Estimates for ideal, clean interfaces

We ran estimated r²SCAN+rVV10 on the cubic NbN(100)/YN(100) interface (remark: this method failed a lab check: work of separation) and found that its work of separation is 1.15 J/m².
When Pnma LaYO3(100) on I4/mmm Rb2HgO2(001) is calculated with estimated r²SCAN+rVV10, the work of separation is 0.33 J/m².
We ran estimated r²SCAN+rVV10 on the SrNbO₃(101)/RuO₂(100) interface and found that its work of separation is 3.25 J/m².
When Pnnm InS(010) on I222 Ag2BaSnS4(010) is calculated with estimated r²SCAN+rVV10, the work of separation is 0.46 J/m².
When the PrScO₃(100)/CaZrO₃(100) interface is calculated with estimated r²SCAN+rVV10, the work of separation is 2.96 J/m².
We ran estimated r²SCAN+rVV10 on the CuMnAs(100)/MgS(100) interface (remark: this method failed a lab check: work of separation) and found that its work of separation is 0.62 J/m².
When the CuGaSe₂(101)/InGaO₃(112̄0) interface is calculated with estimated r²SCAN+rVV10, the work of separation is 1.07 J/m².
We ran estimated r²SCAN+rVV10 on the PtO₂(100)/PbBr₂(001) interface and found that its work of separation is 0.75 J/m².
We ran estimated r²SCAN+rVV10 on P63/mmc NbSe2(0001) on I4/m Ba2CaWO6(101) (remark: this method failed a lab check: work of separation) and found that its work of separation is 0.65 J/m².
We ran estimated r²SCAN+rVV10 on the SrTiO₃(100)/B₆O(0001) interface and found that its work of separation is 2.22 J/m².
We ran estimated r²SCAN+rVV10 on the LaRu₂(100)/FeP₂(101) interface (remark: this method failed a lab check: work of separation) and found that its work of separation is 3.82 J/m².
When the Rh(100)/Hf₅Ge₃(101̄1) interface is calculated with estimated r²SCAN+rVV10, the work of separation is 5.14 J/m².
We ran estimated r²SCAN+rVV10 on a Cu(001)/anti-rutile-structured Ti₂N(110) stack (remark: this method has passed no lab check, and failed one on pairs that react) and found that its work of separation is 3.28 J/m².
When the CuAu(110)/Ag₂BaSnS₄(001) interface is calculated with estimated r²SCAN+rVV10 (remark: this method failed a lab check: work of separation), the work of separation is 1.04 J/m².
When the Al(110)/CdBr₂(0001) [4H polytype] interface is calculated with estimated r²SCAN+rVV10 (remark: this method failed a lab check: work of separation), the work of separation is 0.25 J/m².
We ran estimated r²SCAN+rVV10 on the YGe(010)/Mo₃Si(110) interface and found that its work of separation is 3.31 J/m².
When the Y₂BiO₂(103)/Li(110) interface is calculated with estimated r²SCAN+rVV10, the work of separation is 1.21 J/m².
When Pm-3m Ti3AlN(110) on I4/mmm VNi3(001) is calculated with estimated r²SCAN+rVV10, the work of separation is 4.55 J/m².
We ran estimated r²SCAN+rVV10 on P-3m1 Pd3P2S8(0001) on Fm-3m BaTe(100) and found that its work of separation is 0.15 J/m².
We ran estimated r²SCAN+rVV10 on Pm-3n Mo3Ge(100) on Fm-3m ScN(100) (remark: this method failed a lab check: work of separation) and found that its work of separation is 2.03 J/m².
We ran estimated r²SCAN+rVV10 on the Pt₂Si₃(0001)/RbLaS₂(101̄4) interface (remark: this method failed a lab check: work of separation) and found that its work of separation is 0.97 J/m².
When the SrSb₂O₆(101̄2)/CaTiO₃(010) interface is calculated with estimated r²SCAN+rVV10, the work of separation is 1.38 J/m².
When the SnTe(100)/CaF₂(111) interface is calculated with estimated r²SCAN+rVV10, the work of separation is 0.25 J/m².
We ran estimated r²SCAN+rVV10 on the YB₆(111)/Sm(0001) interface and found that its work of separation is 2.5 J/m².
We ran estimated r²SCAN+rVV10 on the TiSi(210)/Nb₄N₅(001) interface and found that its work of separation is 1.87 J/m².
We ran estimated r²SCAN+rVV10 on Pm-3m SmRh(110) on P63/mmc Be(0001) and found that its work of separation is 2.84 J/m².
When the Ta(100)/K₂O(111) interface is calculated with estimated r²SCAN+rVV10 (remark: this method failed a lab check: work of separation), the work of separation is 0.49 J/m².
When the MgCu₂(100)/PbTe(100) interface is calculated with estimated r²SCAN+rVV10 (remark: this method failed a lab check: work of separation), the work of separation is 1.18 J/m².
When the NbSe₂(0001)/BaAgP(0001) interface is calculated with estimated r²SCAN+rVV10 (remark: this method failed a lab check: work of separation), the work of separation is 0.92 J/m².
When Fd-3m Ti2C(111) on Im-3m W(111) is calculated with estimated r²SCAN+rVV10, the work of separation is 4.69 J/m².
We ran estimated r²SCAN+rVV10 on the β-Co(110)/Bi(011̄2) interface and found that its work of separation is 2.49 J/m².
When the Zr₃AlN(021)/SrGeTeO₆(112̄0) interface is calculated with estimated r²SCAN+rVV10 (remark: this method failed a lab check: work of separation), the work of separation is 4.3 J/m².